ML-HSE06 with spin–orbit coupling gives the InGaAs (18.75% In)–AlAsSb (18.75% Sb) heterointerface, pseudomorphic on GaAs(001) (remark: this method failed a lab check) a conduction band offset of AlAs$_{0.8125}$Sb$_{0.1875}$ with respect to In$_{0.1875}$Ga$_{0.8125}$As of 0.23 eV.
ML-HSE06 with spin–orbit coupling gives the ZnCdSe (18.75% Zn)–In$_{0.6875}$Ga$_{0.3125}$As$_{0.5625}$P$_{0.4375}$ heterointerface, pseudomorphic on InP(001) (remark: this method failed a lab check) a conduction band offset of In$_{0.6875}$Ga$_{0.3125}$As$_{0.5625}$P$_{0.4375}$ with respect to Zn$_{0.1875}$Cd$_{0.8125}$Se of 0.04 eV.
ML-HSE06 with spin–orbit coupling gives the AlAsSb (81.25% Sb)–InGaSb (25% In) heterointerface, pseudomorphic on InP(001) (remark: this method failed a lab check) a conduction band offset of In$_{0.25}$Ga$_{0.75}$Sb with respect to AlAs$_{0.1875}$Sb$_{0.8125}$ of -0.14 eV.
ML-HSE06 with spin–orbit coupling gives the InGaAs (50% In)–ZnCdSe (31.25% Zn) heterointerface, pseudomorphic on Al$_{0.5}$Ga$_{0.5}$As(110) (remark: this method failed a lab check) a conduction band offset of Zn$_{0.3125}$Cd$_{0.6875}$Se with respect to In$_{0.5}$Ga$_{0.5}$As of -0.09 eV.
ML-HSE06 with spin–orbit coupling predicts that In0.375Ga0.625As0.4375Sb0.5625/In0.1875Al0.8125As0.125Sb0.875 on InAs(001) (remark: this method failed a lab check) has a conduction band offset of In$_{0.1875}$Al$_{0.8125}$As$_{0.125}$Sb$_{0.875}$ with respect to In$_{0.375}$Ga$_{0.625}$As$_{0.4375}$Sb$_{0.5625}$ of 0.92 eV.
ML-HSE06 with spin–orbit coupling predicts that the InGaAs (31.25% In)–In$_{0.3125}$Al$_{0.6875}$As$_{0.8125}$P$_{0.1875}$ heterointerface, pseudomorphic on GaAs$_{0.75}$P$_{0.25}$(001) (remark: this method failed a lab check) has a conduction band offset of In$_{0.3125}$Al$_{0.6875}$As$_{0.8125}$P$_{0.1875}$ with respect to In$_{0.3125}$Ga$_{0.6875}$As of 0.34 eV.
ML-HSE06 with spin–orbit coupling predicts that the CdMgSe (75% Cd)–InGaAs (50% In) heterointerface, pseudomorphic on Zn$_{0.375}$Cd$_{0.625}$Se(001) (remark: this method failed a lab check) has a conduction band offset of In$_{0.5}$Ga$_{0.5}$As with respect to Cd$_{0.75}$Mg$_{0.25}$Se of -0.24 eV.
ML-HSE06 with spin–orbit coupling gives the GaAs$_{0.5625}$P$_{0.1875}$Sb$_{0.25}$–ZnCdS (37.5% Zn) heterointerface, pseudomorphic on InP(001) (remark: this method failed a lab check) a conduction band offset of Zn$_{0.375}$Cd$_{0.625}$S with respect to GaAs$_{0.5625}$P$_{0.1875}$Sb$_{0.25}$ of -0.13 eV.